MoO₁₂P₂Zr₂ in Pbcn, Oᵢ; ML-r²SCAN with HSE06 band edges (remark: further charges may be stable); transition level above valence band (+1/0) 1.38 eV
barium silver gallium sulfide (Ba₂AgGaS₄) in P2₁/c, temperature: 300; ML-r2SCAN; mean lattice thermal conductivity with one isotope of each element at 300 K by the Boltzmann equation in r2SCAN 0.57 W/(m K)
TiRu/GaN (0001̄) interface; ML-r2SCAN; interface energy 1.86 J/m²
strontium gold nitride (Sr₆AuN₅) in P1; ML-r2SCAN; hole mass 4.7 m_e